## In2Ga4Te3Se6 (P1), temperature: 300
ML-r2SCAN+rVV10 results
directionally averaged lattice thermal conductivity κ<sub>l</sub> at 300 K for a monoisotopic composition (Peierls–Boltzmann equation, r2SCAN): 3 W/m-K

## CrMoO<sub>4</sub>Cl (C2/m)
ML-r2SCAN+U results
m<sub>h</sub>: 8 m_e

## glassy Ni<sub>67</sub>La<sub>27</sub>Ti<sub>6</sub> (at.%)
ML-DFT (r2SCAN) results
remark: a learned potential made the glass
gravimetric density: 7.7 g/cm^3

## PdW on amorphous ZrO2
ML-DFT (r2SCAN) results
remark: a learned potential made the glass; this method failed a lab check
effective work function: 4.3 eV

## GaN/In<sub>0.1875</sub>Al<sub>0.375</sub>Ga<sub>0.4375</sub>N heterojunction (substrate: AlN(0001))
ML-HSE06+SOC results
remark: this method failed a lab check
conduction band lineup (In<sub>0.1875</sub>Al<sub>0.375</sub>Ga<sub>0.4375</sub>N measured from GaN): -0.2 eV

## TaB/ZnSe (110) metal-semiconductor junction
ML-DFT (r2SCAN) results
interfacial energy: 2.0 J m⁻²

## Hf3Ge2 on 3C-SiC(110)
ML-r2SCAN with HSE06 band edges results
remark: this method failed a lab check
n-type Schottky barrier: 0.5 eV

## Hf<sub>5</sub>Si<sub>3</sub>/CdTe (110) metal-semiconductor junction
ML-r2SCAN with HSE06 band edges results
remark: this method failed a lab check
n-type Schottky barrier: 0.0 eV